Estimates, from a fitted model

For each compound: ML-estimated lattice thermal conductivity [W/(m K)]; ML-estimated mean atomic volume [Å³ per atom]; ML-estimated formation enthalpy [eV atom⁻¹]
C<sub>0.4</sub>B<sub>0.6</sub> | 75 7.71 -0.16
ZrFe<sub>0.92</sub>Ir<sub>0.08</sub>Ge | 7.5 15.84 -0.68
Li<sub>2</sub>Pd<sub>3</sub>Se (P4<sub>1</sub>32) | 1.7 15.13 -0.60
Ti0.994Nb0.1Al0.8607Hf0.0453 | 10 16.64 -0.38
SrBe0.02Cd1.98Sb2 | 1.3 30.0 -0.54
TeGe<sub>2</sub>Os | 4.2 20.2 -0.18
RuBi<sub>2</sub>Te | 1.4 26.2 -0.17
Ge2TeO | 1.8 22.6 -0.63
Ba<sub>0.92</sub>RuCu<sub>3</sub>Sb<sub>12.04</sub> | 1.4 25.6 -0.21
OsBi<sub>2</sub>P | 3.0 23.1 0.01
Cd2Fe2Ho | 4.1 18.84 -0.10
YZn<sub>2</sub>Sb<sub>2</sub> | 3.0 24.9 -0.55
Sn0.4Pb0.6S | 0.72 25.4 -0.52
Al<sub>2</sub>RuO<sub>6</sub> | 19 9.42 -2.29
GeBi<sub>3</sub>SbSe<sub>7</sub> | 0.61 27.0 -0.31
Si(W<sub>3</sub>Se<sub>4</sub>)<sub>2</sub> | 2.8 20.8 -0.45
FeTi(PtSb)<sub>2</sub> | 2.6 18.65 -0.58
RuPdAl<sub>6</sub> | 2.9 15.54 -0.54
Fe<sub>3</sub>Ag<sub>2</sub>O<sub>2</sub> | 4.3 12.78 -0.65
NbAs<sub>6</sub>Pd | 3.5 18.85 -0.33
SnPdTe<sub>3</sub> (R-3) | 1.5 29.0 -0.28
La<sub>3</sub>SiAgO<sub>7</sub> | 1.3 14.97 -3.24
kesterite Ag<sub>2</sub>SnTe<sub>4</sub>Zn | 1.1 31.1 -0.25
SmInSb<sub>2</sub> | 2.0 27.8 -0.72
La<sub>0.034</sub>Ce<sub>0.816</sub>Fe<sub>4</sub>Sb<sub>12</sub> | 1.5 22.2 -0.22
Rb2ZnGe3Te8 | 0.52 34.8 -0.46
MnTi(NiSb)<sub>2</sub> | 3.3 17.44 -0.47
YbCd<sub>2</sub>As<sub>2</sub> | 2.4 23.9 -0.66
LiAsIrS4 | 4.4 19.77 -0.59
La3Ga2As4 | 2.2 24.9 -1.19
SiRuSe | 14 16.18 -0.50
Ba<sub>3</sub>GaSb<sub>3</sub> | 0.8 37.5 -1.03